Q: What does ML-HSE06 hybrid DFT give for Te37S34Ga21Se8 glass (remark: a learned potential made the glass)?
A: The estimated electronic gap not counting tail states is 1.5 eV.

Task: estimate the ML-r2SCAN meta-GGA result for Al2O3-TeO2 glass (45 mol% TeO2, balance Al2O3) (remark: a learned potential made the glass).
Answer: estimated bandgap with tail states 3.1 eV

Task: estimate the ML-HSE06 hybrid DFT result for Si0.36La0.32Al0.32O1.49N0.13 glass (remark: a learned potential made the glass).
Answer: estimated bandgap with tail states 4.8 eV

Q: What does ML-r2SCAN meta-GGA give for MgO-Al2O3-SiO2 glass (14.9 mol% SiO2 and 14.3 mol% Al2O3, balance MgO) (remark: a learned potential made the glass)?
A: The estimated bandgap with tail states is 3.7 eV.

Q: What does ML-r2SCAN meta-GGA give for Si0.59Ta0.31La0.1O1.56N0.37 glass (remark: a learned potential made the glass)?
A: The estimated bandgap with tail states is 2.9 eV.

Task: estimate the ML-HSE06 hybrid DFT result for amorphous Ta47Sr32As21 oxide (remark: a learned potential made the glass).
Answer: estimated bandgap with tail states 4.9 eV

Task: estimate the ML-HSE06 hybrid DFT result for Al2O3/Sc2O3-doped SiO2 glass (10.1 mol% Al2O3 and 8.9 mol% Sc2O3) (remark: a learned potential made the glass).
Answer: estimated bandgap with tail states 5.7 eV

Q: What does ML-r²SCAN+D3 give for amorphous Si13Se87 (remark: a learned potential made the glass)?
A: The estimated electronic gap not counting tail states is 1.8 eV.

Q: What does ML-r²SCAN+D3 give for Se77Ge11Si9Ga3 glass (remark: a learned potential made the glass)?
A: The estimated electronic gap not counting tail states is 1.8 eV.

Q: What does ML-r²SCAN+D3 give for Te42Ge39S8Si7Ga4 glass (remark: a learned potential made the glass)?
A: The estimated electronic gap not counting tail states is 1.1 eV.

Q: What does ML-r2SCAN meta-GGA give for amorphous Al70Sc24Si6 oxide (remark: a learned potential made the glass)?
A: The estimated bandgap with tail states is 4.2 eV.

Q: What does ML-r²SCAN+D3 give for Te57Zn43 glass (remark: a learned potential made the glass)?
A: The estimated electronic gap not counting tail states is 1.6 eV.

Q: What does ML-HSE06 hybrid DFT give for amorphous Sb16Se84 (remark: a learned potential made the glass)?
A: The estimated electronic gap not counting tail states is 1.6 eV.

Q: What does ML-r2SCAN meta-GGA give for amorphous Si55Al27Y18 oxynitride with 6% N (remark: a learned potential made the glass)?
A: The estimated bandgap with tail states is 4.1 eV.

Q: What does ML-r²SCAN+D3 give for amorphous Al18Sb15Ge67 (remark: a learned potential made the glass)?
A: The estimated electronic gap not counting tail states is 1.5 eV.

Task: estimate the ML-HSE06 hybrid DFT result for amorphous As23Si5Ga72 (remark: a learned potential made the glass).
Answer: estimated electronic gap not counting tail states 1.9 eV

Task: estimate the ML-HSE06 hybrid DFT result for amorphous Si81Mg19 oxide (remark: a learned potential made the glass).
Answer: estimated bandgap with tail states 5.7 eV

Task: estimate the ML-r2SCAN meta-GGA result for amorphous Si64Tc36 oxide (remark: a learned potential made the glass).
Answer: estimated bandgap with tail states 2.8 eV

Q: What does ML-HSE06 hybrid DFT give for amorphous Si40Ta26Sc22La12 oxynitride with 23% N (remark: a learned potential made the glass)?
A: The estimated bandgap with tail states is 4.0 eV.

Q: What does ML-HSE06 hybrid DFT give for Si0.6Sc0.31Al0.09O1.29N0.34 glass (remark: a learned potential made the glass)?
A: The estimated bandgap with tail states is 4.5 eV.

Q: What does ML-HSE06 hybrid DFT give for SiO2-Ta2O5-La2O3-TiO2 glass (19.5 mol% Ta2O5, 14.8 mol% La2O3 and 14.8 mol% TiO2, balance SiO2) (remark: a learned potential made the glass)?
A: The estimated bandgap with tail states is 4.8 eV.

Task: estimate the ML-r²SCAN+D3 result for Te68Se19Si13 glass (remark: a learned potential made the glass).
Answer: estimated electronic gap not counting tail states 1.1 eV

Q: What does ML-r²SCAN+D3 give for Se65Sb15Ge10As10 glass (remark: a learned potential made the glass)?
A: The estimated electronic gap not counting tail states is 1.6 eV.

Q: What does ML-r2SCAN meta-GGA give for amorphous As49La47Y4 oxynitride with 27% N (remark: a learned potential made the glass)?
A: The estimated bandgap with tail states is 2.9 eV.

Task: estimate the ML-HSE06 hybrid DFT result for Se35Sb27As21Si17 glass (remark: a learned potential made the glass).
Answer: estimated electronic gap not counting tail states 1.8 eV

Q: What does ML-HSE06 hybrid DFT give for Te61As23Ge12S4 glass (remark: a learned potential made the glass)?
A: The estimated electronic gap not counting tail states is 1.4 eV.

Task: estimate the ML-HSE06 hybrid DFT result for Ta2O5-SiO2-Al2O3 glass (39 mol% Ta2O5 and 2.8 mol% Al2O3, balance SiO2) (remark: a learned potential made the glass).
Answer: estimated bandgap with tail states 4.9 eV

Q: What does ML-r²SCAN+D3 give for S44Se35Si12B9 glass (remark: a learned potential made the glass)?
A: The estimated electronic gap not counting tail states is 2.1 eV.

Q: What does ML-r2SCAN meta-GGA give for Si0.92Mg0.08O1.52N0.27 glass (remark: a learned potential made the glass)?
A: The estimated bandgap with tail states is 4.0 eV.

Q: What does ML-r2SCAN meta-GGA give for amorphous Se61Ta39 oxynitride with 20% N (remark: a learned potential made the glass)?
A: The estimated bandgap with tail states is 2.4 eV.

Q: What does ML-r2SCAN meta-GGA give for Si0.53Al0.47O1.16N0.41 glass (remark: a learned potential made the glass)?
A: The estimated bandgap with tail states is 3.6 eV.